| crystal | space group | case | functional | work function [eV] |
|---|---|---|---|---|
| EuZr3C2N2 | R-3m | (01-15) surface | ML-r2SCAN meta-GGA | 2.69 |